Estimated by a model fitted to DFT

At the estimated HSE06 level, the Na_i defect paired with the F-on-O substitution at nearest-neighbour distance in ferroelectric orthorhombic HfO2 (remark: shallow levels aren't counted) shows a ε(+2/0) referenced to the valence band edge of 5.16 eV. At the ML-predicted HSE06 level, a complex of phosphorus substituting for germanium and a nitrogen interstitial in zinc-blende SiGe (an ordered alloy) shows a binding energy (positive if they attract) (Fermi level at the conduction band's bottom) of 0.89 eV. According to ML-estimated HSE06, a complex of Sc in place of one Zr atom and a Ni atom at an interstitial site in monoclinic ZrO2 (remark: shallow levels aren't counted) has a ε(-1/-2) − E_V of 5.2 eV. At the ML-estimated HSE06 level, the Zn_Ga-F_i complex in zinc-blende GaAs (remark: shallow levels aren't counted) shows a transition level above valence band (0/-2) of 0.61 eV. According to ML-predicted r2SCAN, Ti migration by the vacancy mechanism in SiC (F-43m) (3C, on C's site, paired with a vacancy of C, charge +1) has a kinetic barrier to long-range diffusion of 5.86 eV. At the ML-HSE06 level, a complex of Ag replacing a Ga atom and an extra, interstitial Be atom in wurtzite GaN (P63mc) (remark: shallow levels aren't counted) shows a +1/0 ionization level above the VBM of 0.63 eV. According to ML-r2SCAN, Cd in interstitial configuration, q = +2 in InP (F-43m) (zinc-blende) has a kinetic barrier to long-range diffusion of 0.83 eV. At the ML-estimated HSE06 level, a nearest-neighbor pair of interstitial Cr and substitutional As on the O sublattice in bixbyite In2O3 (Ia-3) (remark: shallow levels aren't counted) shows a +2/+1 level relative to the VBM of 1.77 eV.